{"formula": "HfIrCu", "sg": "Imma", "case": "(001) surface", "xc": "ML-RPBE", "adsorption energy of CO by RPBE [eV]": -1.98}
{"formula": "Mo2CrSi2", "sg": "P4/mbm", "case": "(110) surface", "xc": "ML-r²SCAN", "adsorption energy of NH3 by r2SCAN [eV]": -1.08}
{"formula": "Be3Al2C3", "sg": "Cm", "case": "(001) surface", "xc": "ML-RPBE", "adsorption energy of H by RPBE [eV]": -0.22}
{"formula": "tetragonal Na9W3SbS16", "sg": "P-4", "case": "(120) surface", "xc": "ML-BEEF-vdW, on RPBE's structures", "adsorption energy of S by BEEF-vdW [eV]": 0.19}
{"formula": "orthorhombic Ba3Ni9Ge3Pd2", "sg": "Cccm", "case": "(001) surface", "xc": "ML-RPBE", "adsorption energy of H by RPBE [eV]": -0.47}
{"formula": "orthorhombic Y2Ni2Sb3", "sg": "Cmcm", "case": "(010) surface", "xc": "an ML model of the study of adsorption in HSE06 (starting from r2SCAN's structures)", "adsorption energy of S by HSE06 [eV]": -1.44}
{"formula": "Ba2GaSn3", "sg": "P3m1", "case": "(11-22) surface", "xc": "ML-RPBE", "adsorption energy of C by RPBE [eV]": 3.71}
{"formula": "tetragonal CrCo4Al5", "sg": "P4/mmm", "case": "(103) surface", "xc": "ML-r²SCAN", "adsorption energy of S by r2SCAN [eV]": -2.60}
{"formula": "Ge4TaN5", "sg": "Immm", "case": "(105) surface", "xc": "an ML model of the study of adsorption in HSE06 (starting from r2SCAN's structures)", "adsorption energy of OH by HSE06 [eV]": -0.39}
{"formula": "HgIn2Te4", "sg": "I-4", "case": "(110) surface", "xc": "an ML model of the study of adsorption in HSE06+D4 (starting from r2SCAN+rVV10's structures)", "adsorption energy of O by HSE06+D4 [eV]": 1.77}
{"formula": "monoclinic Ag2HgSnTe2Se2", "sg": "C2", "case": "(100) surface", "xc": "an ML model of the study of adsorption in HSE06+D4 (starting from r2SCAN's structures)", "adsorption energy of OH by HSE06+D4 [eV]": 1.19}
{"formula": "LaNbO4", "sg": "C2/c", "case": "(010) surface", "xc": "an ML model of the study of adsorption in HSE06 (starting from r2SCAN's structures)", "adsorption energy of OH by HSE06 [eV]": 2.12}
{"formula": "monoclinic La2PdAu2", "sg": "C2/m", "case": "(10-1) surface", "xc": "ML-RPBE", "adsorption energy of H by RPBE [eV]": -0.26}
{"formula": "Pd5Se4", "sg": "P21/c", "case": "(001) surface", "xc": "an ML model of the study of adsorption in HSE06 (starting from r2SCAN's structures)", "adsorption energy of H by HSE06 [eV]": -0.05}
{"formula": "tetragonal Yb2Pd2In", "sg": "P4/mbm", "case": "(221) surface", "xc": "ML-r²SCAN", "adsorption energy of CO by r2SCAN [eV]": -1.33}
{"formula": "orthorhombic Mg4AuHg", "sg": "Pmc21", "case": "(011) surface", "xc": "an ML model of the study of adsorption in HSE06 (starting from r2SCAN's structures)", "adsorption energy of CO by HSE06 [eV]": -0.36}
{"formula": "hexagonal Ti36PTe35", "sg": "P-6m2", "case": "(10-10) surface", "xc": "ML-r²SCAN", "adsorption energy of N by r2SCAN [eV]": -2.52}
{"formula": "RhAg", "sg": "R-3m", "case": "(0001) surface", "xc": "ML-r²SCAN", "adsorption energy of H2O by r2SCAN [eV]": -0.26}
{"formula": "HfMoSi", "sg": "Ima2", "case": "(100) surface", "xc": "ML-RPBE", "adsorption energy of OH by RPBE [eV]": -1.83}
{"formula": "rhombohedral ZnInAsTe", "sg": "R3m", "case": "(11-20) surface", "xc": "ML-r²SCAN", "adsorption energy of H by r2SCAN [eV]": 0.47}
{"formula": "Ca3Ga9Ge2", "sg": "Immm", "case": "(010) surface", "xc": "an ML model of the study of adsorption in HSE06+D4 (starting from r2SCAN's structures)", "adsorption energy of O by HSE06+D4 [eV]": -0.88}
{"formula": "trigonal Sc12Au2Zn7", "sg": "P-3", "case": "(0001) surface", "xc": "ML-r²SCAN", "adsorption energy of F by r2SCAN [eV]": -3.19}
{"formula": "La3Ag2Al", "sg": "P4/mmm", "case": "(001) surface", "xc": "ML-RPBE", "adsorption energy of N by RPBE [eV]": -1.90}
{"formula": "orthorhombic TaV2P", "sg": "Cmcm", "case": "(111) surface", "xc": "ML-RPBE", "adsorption energy of O by RPBE [eV]": -2.31}
{"formula": "rhombohedral Y4Ir2Zn", "sg": "R-3m", "case": "(0001) surface", "xc": "an ML model of the study of adsorption in HSE06+D4 (starting from r2SCAN's structures)", "adsorption energy of H by HSE06+D4 [eV]": -0.81}
{"formula": "cubic Zr32P31", "sg": "Pm-3m", "case": "(100) surface", "xc": "ML-r²SCAN", "adsorption energy of NH3 by r2SCAN [eV]": -1.00}
{"formula": "monoclinic TmAl5O9", "sg": "C2/m", "case": "(10-1) surface", "xc": "ML-RPBE", "adsorption energy of O by RPBE [eV]": 2.32}
{"formula": "Pd5GeBi", "sg": "I4/mmm", "case": "(001) surface", "xc": "ML-RPBE", "adsorption energy of OH by RPBE [eV]": 0.70}
{"formula": "trigonal PdCrIrO6", "sg": "P-31c", "case": "(0001) surface", "xc": "ML-RPBE", "adsorption energy of H by RPBE [eV]": -1.28}
{"formula": "tetragonal Ti3TaMn2", "sg": "P4/mmm", "case": "(103) surface", "xc": "ML-RPBE", "adsorption energy of CO by RPBE [eV]": -2.62}
{"formula": "cyclotriborazane (B3N3H12)", "case": "(011) surface", "xc": "an ML model of the study of adsorption in HSE06 (starting from r2SCAN's structures)", "adsorption energy of F by HSE06 [eV]": 1.46}
{"formula": "La4CoRu3Si4", "sg": "P2/c", "case": "(101) surface", "xc": "ML-RPBE", "adsorption energy of N by RPBE [eV]": -1.26}